Surrogate-model predictions

Crystal & Space group & System & Functional & Remark & Result \\
\hline
rhombohedral LaAlO3 & - & P on La's site next to interstitial Mn & surrogate HSE06 & shallow levels aren't counted & position of the +3/+1 level above the VBM 2.77 eV \\
baddeleyite-type HfO2 & - & Lu_Hf-C_i pair & estimated HSE06 & - & binding energy of the pair in charge state -1 0.31 eV \\
α-GaN & - & Ge substituting for Ga in the first coordination shell of As at a site normally held by Ga & ML-predicted HSE06 & - & binding energy (attraction positive) for As_Ga(0) + Ge_Ga(+1) → As_Ga–Ge_Ga(+1) 0.14 eV \\
C & Fd-3m & one Fe atom in an interstitial position and the As-on-C substitution side by side & ML-estimated HSE06 & shallow levels aren't counted & energy of the +2/+1 transition above the valence band top 2.29 eV \\
cubic Y2O3 & Ia-3 & substitutional Li on the Y site next to the I-on-O substitution & estimated HSE06 & - & binding energy for all-neutral constituents 6.25 eV \\
diamond-cubic Ge & Fd-3m & Al_Ge-Co_i pair & ML-predicted HSE06 & - & binding energy of the pair in charge state 0 0.5 eV \\
diamond cubic Si & Fd-3m & V_Si vacancy paired with a C_i interstitial & surrogate HSE06 & - & binding energy (positive if they attract) (v_Si(0) + C_i(0) → v_Si–C_i(0)) 3.23 eV \\
bixbyite In2O3 & - & F_O-Sr_In complex & ML-HSE06 & shallow levels aren't counted & position of the +1/0 level above the VBM 0.33 eV \\
wurtzite BeO & - & one Li atom in an interstitial position as a nearest neighbour of the B-on-Be substitution & estimated HSE06 & shallow levels aren't counted & 0/-2 level, VBM-referenced 7.66 eV \\
SiGe & - & interstitial La atoms, q = +1, ordered zinc-blende & ML-r2SCAN & - & activation energy for migration 1.78 eV \\
4H-SiC & - & As on Si's site next to Re on C's site & surrogate HSE06 & - & complex binding energy with E_F at mid-gap 0.19 eV \\
wurtzite AlN & - & +4 state of diffusing C interstitials & surrogate r2SCAN & - & migration enthalpy 2 eV \\
zinc-blende GaAs & F-43m & beryllium in place of one gallium atom paired with niobium on the gallium site & estimated HSE06 & - & pair binding energy at total charge +1 0.51 eV \\
InP & - & interstitial Ti carrying total charge +1, zinc-blende & surrogate HSE06 & - & diffusion barrier 1.37 eV \\
α-quartz SiO2 & - & complex of substitutional beryllium on the silicon sublattice and a V_Si vacancy & ML-estimated HSE06 & shallow levels aren't counted & thermodynamic charge transition level (+1/0) from the valence band 0.57 eV \\
B4 ZnO & - & vanadium in an interstitial position neighboring K in an interstitial position & ML-HSE & - & E_b for K(i)⁺¹ + vanadium(i)⁺² -> (K(i)–vanadium(i))⁺³ (positive means attraction) -0.8 eV \\
zinc-blende BAs & - & Al on B's site next to Ga on B's site & ML-estimated HSE06 & - & fixed-charge binding energy for Al_B(0) + Ga_B(0) → Al_B–Ga_B(0) -0.12 eV \\
monoclinic ZrO2 & - & complex of iodine substituting for oxygen and a hydrogen atom at an interstitial site & estimated HSE06 & shallow levels aren't counted & (0/-2) level measured from the valence band maximum 4.91 eV \\
orthorhombic Si2N2O & - & La-on-Si substitution adjacent to Sn at a site normally held by Si & ML-estimated HSE06 & - & stabilization energy of the pair in La_Si(-1) + Sn_Si(0) → La_Si–Sn_Si(-1) 0.05 eV \\
zinc-blende CdTe & F-43m & N at an interstitial site next to the N-on-Te substitution & ML-estimated HSE06 & - & binding energy evaluated at the valence band's top 1.73 eV \\
zinc-blende AlAs & F-43m & complex of F in place of one As atom and a Ni interstitial & ML-HSE06 & - & complex binding energy with E_F at mid-gap 0.82 eV \\
ZrSiO4 & I41/amd & nearest-neighbour configuration of As substituting for O and the N-on-O substitution & ML-HSE06 & shallow levels aren't counted & transition level below conduction band (+2/+1) 3.93 eV \\
rutile GeO2 & - & one C atom in place of a host O atom immediately neighbouring one Ge atom in place of a host O atom & ML-predicted HSE06 & shallow levels aren't counted & thermodynamic charge transition level (+3/+2) from the valence band 1.44 eV \\
bulk 2H-WS2 & - & substitutional Sr on the W site in the first coordination shell of the V_W defect & ML-HSE06 & - & pair binding energy at total charge -1 2.58 eV \\